## BaLu4N10Ru2Ta2 in P-3m1
ML-r2SCAN results
bulk modulus B: 192 GPa

## vanadium pentoxide (V2O5) in Cc
ML-r2SCAN results
bulk modulus B: 34 GPa